Output of a DFT surrogate.

1. interface between MnW and silica: ML-DFT (r2SCAN) (remark: a learned potential made the glass) unrelaxed work of separation 1.91 J/m²
2. interface between crystalline WZrC2 and alumina: ML-DFT (r2SCAN) (remark: a learned potential made the glass) unrelaxed work of separation 1.44 J/m²
3. interface between W3Ni and silica: ML-DFT (r2SCAN) (remark: a learned potential made the glass) unrelaxed work of separation 1.46 J/m²
4. interface between NbW and hafnium oxide: ML-DFT (r2SCAN) (remark: a learned potential made the glass) unrelaxed work of separation 3.05 J/m²
5. interface between crystalline Zr3TaN4 and alumina, with 7 O/nm² at the interface: ML-DFT (r2SCAN) (remark: a learned potential made the glass) unrelaxed work of separation 4.22 J/m²
6. interface between Ga3Pd and alumina: ML-DFT (r2SCAN) (remark: a learned potential made the glass) unrelaxed work of separation 0.64 J/m²
7. interface between BaLa and zirconia: ML-DFT (r2SCAN) (remark: a learned potential made the glass) unrelaxed work of separation 3.13 J/m²
8. interface between AlTl and hafnium silicate: ML-DFT (r2SCAN) (remark: a learned potential made the glass) unrelaxed work of separation 0.53 J/m²